Machine-learning estimates, not calculations

zinc-blende ZnTe, Ti_i in charge state +3 by estimated r2SCAN => hopping barrier for long-range diffusion 1.43 eV
SiC, Mg_Si–V_Si complex carrying total charge +2, 3C by surrogate r2SCAN => migration barrier 5.12 eV
GaP in F-43m, N interstitial with charge +1, zinc-blende by surrogate HSE06 => rate-limiting migration barrier 1.62 eV
Ga2O3, Re_Ga with a neighbouring V_Ga carrying total charge -1, β-phase by estimated r2SCAN => migration barrier 3.09 eV